Estimated by a model fitted to DFT

surrogate r2SCAN+rVV10 gives P63/mmc Li3P(0001) on P63/mmc GaS(0001) a work of separation W_sep of 0.35 J/m^2.
surrogate r2SCAN+rVV10 gives orthorhombic bismuth metasilicate (100) deposited on monoclinic ScAl₃N₄(010) [wurtzite (11-20)] a work of separation W_sep of 3.05 J/m^2.
surrogate r2SCAN+rVV10 predicts that orthorhombic BaPd(010) deposited on hexagonal niobium diselenide (0001) has a work of separation W_sep of 1.43 J/m^2.
surrogate r2SCAN+rVV10 gives Fm-3m Au(100) on C2/m NbSb2(20-1) a work of separation W_sep of 1.77 J/m^2.
surrogate r2SCAN+rVV10 gives chalcopyrite silver gallium telluride (110) deposited on cubic rubidium iodide (110) a work of separation W_sep of 0.23 J/m^2.
surrogate r2SCAN+rVV10 gives hexagonal AuSn(101̄0) deposited on tetragonal yttrium disilicide (001) a work of separation W_sep of 1.31 J/m^2.
surrogate r2SCAN+rVV10 predicts that γ′-Cu₃Al(001) deposited on cubic V₃Sn(110) has a work of separation W_sep of 3.83 J/m^2.
surrogate r2SCAN+rVV10 gives orthorhombic nickel monosilicide (011) deposited on orthorhombic trinickel boride (001) a work of separation W_sep of 4.93 J/m^2.
surrogate r2SCAN+rVV10 predicts that cubic iron(111) deposited on cubic lead telluride (111) (remark: this method failed a lab check: work of separation) has a work of separation W_sep of 1.82 J/m^2.
surrogate r2SCAN+rVV10 gives cubic calcium(110) deposited on tetragonal titanium aluminide (110) a work of separation W_sep of 1.45 J/m^2.
surrogate r2SCAN+rVV10 predicts that hexagonal tantalum diboride (0001) deposited on cubic AuZn(110) has a work of separation W_sep of 3.85 J/m^2.
surrogate r2SCAN+rVV10 predicts that I4/mmm TiAl3(001) on I4/mmm BaO2(001) (remark: this method failed a lab check: work of separation) has a work of separation W_sep of 4.58 J/m^2.
surrogate r2SCAN+rVV10 predicts that α2-Ti₃Al(202̄1) deposited on cubic zinc selenide (110) (remark: this method failed a lab check: work of separation) has a work of separation W_sep of 2.1 J/m^2.
surrogate r2SCAN+rVV10 gives silica(101) (I4̄2d) deposited on cubic boron phosphide (110) a work of separation W_sep of 1.9 J/m^2.
surrogate r2SCAN+rVV10 predicts that Fm-3m LiI(100) on Immm Na2PtO2(001) has a work of separation W_sep of 0.38 J/m^2.
surrogate r2SCAN+rVV10 gives WC-type molybdenum phosphide (101̄0) deposited on cubic TbNiSb(110) (remark: this method failed a lab check: work of separation) a work of separation W_sep of 2.34 J/m^2.
surrogate r2SCAN+rVV10 gives rhombohedral RbTmO₂(101̄4) deposited on tetragonal copper aluminum disulfide (110) a work of separation W_sep of 0.98 J/m^2.
surrogate r2SCAN+rVV10 gives fluorite-type PtIn₂(111) deposited on rhombohedral NaErS₂(101̄4) (remark: this method failed a lab check: work of separation) a work of separation W_sep of 0.74 J/m^2.
surrogate r2SCAN+rVV10 predicts that tetragonal platinum(II) sulfide (110) deposited on trigonal hafnium diselenide (0001) has a work of separation W_sep of 0.44 J/m^2.
surrogate r2SCAN+rVV10 gives cubic HoTl(110) deposited on C15 YRh₂(110) a work of separation W_sep of 3.33 J/m^2.
surrogate r2SCAN+rVV10 gives monoclinic tantalum diarsenide (201̄) deposited on indium monoselenide (0001) (P6₃/mmc) (remark: this method failed a lab check: work of separation) a work of separation W_sep of 0.29 J/m^2.
surrogate r2SCAN+rVV10 gives P4/mbm Nb3Si2(110) on Fd-3m Si(111) (remark: this method failed a lab check: work of separation) a work of separation W_sep of 3.4 J/m^2.
surrogate r2SCAN+rVV10 gives the rhodium(111)–sodium tantalate (001) (orthorhombic perovskite type) interface (remark: this method failed a lab check: a work of adhesion's change between two substrates) a work of separation W_sep of 1.11 J/m^2.
surrogate r2SCAN+rVV10 predicts that Pm-3m RuAl(111) on Im-3m K(111) has a work of separation W_sep of 1.48 J/m^2.
surrogate r2SCAN+rVV10 predicts that Fm-3m Pt(100) on Fm-3m Al(100) has a work of separation W_sep of 6.08 J/m^2.
surrogate r2SCAN+rVV10 gives cubic niobium-tin(100) deposited on hexagonal dysprosium(0001) a work of separation W_sep of 2.96 J/m^2.
surrogate r2SCAN+rVV10 predicts that trigonal tantalum hemicarbide (011̄1) deposited on tetragonal titanium diantimonide (112) has a work of separation W_sep of 2.8 J/m^2.
surrogate r2SCAN+rVV10 predicts that orthorhombic Pt₂Ge₃(100) deposited on cubic MgAu(110) has a work of separation W_sep of 2.1 J/m^2.
surrogate r2SCAN+rVV10 predicts that tetragonal titanium trialuminide (112) deposited on tetragonal Hf₃Ge(110) has a work of separation W_sep of 3.74 J/m^2.
surrogate r2SCAN+rVV10 predicts that Pm-3m HoRh(111) on Pm-3m ScAl3(100) has a work of separation W_sep of 3.51 J/m^2.
surrogate r2SCAN+rVV10 predicts that L12 NbRh₃(110) deposited on C15 ZrW₂(110) has a work of separation W_sep of 6.12 J/m^2.
surrogate r2SCAN+rVV10 gives cubic niobium-germanium(111) deposited on rhombohedral Sb₂Te₂Se(0001) (remark: this method failed a lab check: work of separation) a work of separation W_sep of 2.38 J/m^2.